# Learned estimates of DFT results for real and hypothetical materials (not calculations)

compound & space group & system & functional & ionisation energy [eV] \\
\hline
BaMn$_{3}$S$_{4}$(101) slab & P2$_{1}$/m, no. 11 & from the bulk band edges & ML-HSE06 & 5.6 \\
Mg2PN3 & Cmc21 & (100) surface, from the bulk band edges & ML-HSE06 & 4.2 \\
La$_{2}$Pd$_{2}$O$_{7}$(001) slab & P2$_{1}$, no. 4 & from the bulk band edges & ML-r²SCAN & 5.4 \\
TlGaBr$_{4}$(110) slab & P2$_{1}$/c, no. 14 & from the bulk band edges & ML-HSE06 & 7.6 \\
Bi3TaO7 & Cmcm & (011) surface, from the bulk band edges & ML-HSE06 & 6.3 \\
C$_{7}$H$_{6}$NTlO$_{3}$S$_{2}$(001) slab & P2$_{1}$2$_{1}$2$_{1}$, no. 19 & from the bulk band edges & ML-HSE06 & 5.9 \\
Ba2ZnAsP & Cmc21 & (100) surface, from the bulk band edges & ML-HSE06 & 3.3 \\
NiRhF$_{6}$(01$\bar{1}$2) slab & R$\bar{3}$, no. 148 & from the bulk band edges & ML-HSE06 & 9.7 \\